# Approximate values from a learned model for materials that may not exist

Calculations on CsBeI$_{3}$ (cesium beryllium iodide) (space group C2/m) with ML-r2SCAN+rVV10 yield a magnetic moment of 0.000 μB/atom.
Calculations on the Sc-Ga-Al compound Sc$_{11}$Ga$_{4}$Al$_{9}$ (space group Cmmm) with ML-r²SCAN yield a DOS(E$_{F}$) of 0.404 per eV per atom.
With ML-r2SCAN+U and HSE06, we obtain for Ca$_{2}$GaCoO$_{5}$ (calcium gallium cobalt oxide) (space group Pnma) a frequency of the most intense IR-active phonon of 405 cm⁻¹.
Calculations on Zr2TeO6 (space group P21/c) with ML-r²SCAN yield an elastic stiffness C44 of 56.9 GPa.